Output of a DFT surrogate for materials that may not exist.

Compound & Theory & Remark & ΔV$_{T}$ [V] \\
\hline
amorphous SiO2/HfO2 with an oxide layer of 50% Ba and 50% Eu & ML-DFT-r2SCAN & a learned potential made the glass; this method failed a lab check; the HfO2 is largely crystalline & -0.968 \\
stack with Pd oxide between amorphous SiO$_{2}$ and amorphous HfO$_{2}$ at a coverage of 10.9×10¹⁴ cations/cm² & ML-DFT-r2SCAN & a learned potential made the glass; this method failed a lab check; the HfO2 is largely crystalline & -0.401 \\
a-SiO$_{2}$/a-HfO$_{2}$ interface with Mo–Gd oxide interlayer (cation ratio 75:25) & ML-DFT-r2SCAN & a learned potential made the glass; this method failed a lab check; the HfO2 is largely crystalline & -0.271 \\
amorphous SiO2/HfO2 with an oxide layer of 50% Gd and 50% Lu & ML-DFT-r2SCAN & a learned potential made the glass; this method failed a lab check; the HfO2 is largely crystalline & -0.345 \\